About these data: all values are estimated by a machine-learned model of the named method and are neither calculated nor measured. Some random noise has been added.

Our ML-estimated DFT-HSE06 estimate of the binding energy (positive if they attract) (between neutral defects) for an oxygen vacancy next to a substitutional phosphorus impurity at the tin site in rutile SnO₂ (P4₂/mnm) is 0.6 eV.
The binding energy (positive if they attract) (between neutral defects) for a nearest-neighbor Na(i)–Bi(C) pair in 4H-CSi, according to ML-estimated DFT-HSE06, is about 0.1 eV.
Estimated interfacial work of separation for Al3Sc (111)/Ti-terminated TiB2 (0001) with Si at a coverage of 0.12 ML between film and substrate (remark: not checked against measurements) (ML-estimated DFT-r2SCAN): 3.2 J m-2.
Within ML-estimated r2SCAN+rVV10, the relaxed adhesion energy (work per area to split the interface, minimized over which surface keeps the impurity) for an overlayer of Re (0001) on YVO4 (100) with 0.86 ML of C at the buried interface (remark: this method failed a lab check: a work of adhesion's change between two substrates) comes to 0.61 J m-2.
If ML-estimated DFT-HSE06 is used for the 1NN complex of a single Bi atom replacing Mo with an extra S atom on the monolayer in MoTe2 monolayer, the resulting complex binding energy (sum of the two neutral formation energies minus that of the neutral pair) is about 1.3 eV.
In ML-estimated DFT-HSE06, the E_b (neutral defects, energy released on pairing) associated with the nitrogen-cobalt pair (N_{Si}–Co_{i}) in diamond cubic silicon is 1.3 eV.
